Estimates, from a fitted model

# ML-estimated highest zone-center phonon frequency [cm⁻¹]; ML-estimated Debye temperature [K]
CdH12C4Nd2Cl4F4 | 2758 226
RbGe4BN4 | 1216 341
Sr2Fe0.97Te0.89Ge1.8O4.2 | 655 288
Ga6Eu (Pm-3m) | 237 255
Ag3Nb5 | 245 273
In2LaSi4C2 | 702 371
CsV0.9C0.1OF4 | 1224 189
Ca3EuO4 | 362 505
SnW2O6 | 848 320
Ca2Si5N8 (Pmn21) | 1100 769
MnReF9 | 801 213
Ta2Eu2O7Cl2 | 786 316
CdSb4S7 | 330 210
BaEu0.02Fe0.98O2.5 | 712 361
K3BiO8 | 786 263
CaMg0.89Fe0.11SiO4 | 967 597
Zr4InN3 | 527 463
CsTl0.855Rb0.045Cl3 (Fm-3m) | 276 135
Tc2Te0.05O6.95 | 1069 237
S3Sn2O8 | 1004 225
SnZrBa3GeO5 | 635 288
SbCBr | 1212 138
V2Ca3O7 | 742 570
AgO2 | 725 308
NiRbC2 | 1966 234
Ca3YCo6As7 | 290 292
PrC5S8 | 1355 214
O7H12Ir | 3439 338
Lu1.8Y1.2AlC | 450 352
Co2HfO4 | 718 427
Rb2Mn0.8Ni0.2Se2O6 | 817 278
ZrIr4C5 (I4/m) | 921 329